Q: What does ML-r2SCAN+U give for VAlO₃ (space group R3̄, #148)?
A: The shear modulus is 119 GPa.

Q: What does ML-r2SCAN+D4 give for Ge2Te (space group P-1)?
A: The shear modulus is 18.4 GPa.

Q: What does ML-r²SCAN give for Pb₅Hg₇Ag₂Nb₂S₄ (space group P3̄m1, #164)?
A: The shear modulus is 11.9 GPa.

Task: estimate the ML-r²SCAN result for NiRh₃Co₁₂ (space group R3m, #160).
Answer: shear modulus 87 GPa

Task: estimate the ML-r2SCAN+rVV10 result for Mg₄TlLi (space group I4̄3m, #217).
Answer: shear modulus 20.0 GPa

Task: estimate the ML-r²SCAN result for Sn₉HfO₂₀ (space group C2/m, #12).
Answer: shear modulus 98 GPa

Task: estimate the ML-r2SCAN+U result for TiHf₂O₆ (space group P3̄1m, #162).
Answer: shear modulus 113 GPa

Q: What does ML-r²SCAN give for NaSbSe₂ (space group P2₁/c, #14)?
A: The shear modulus is 10.9 GPa.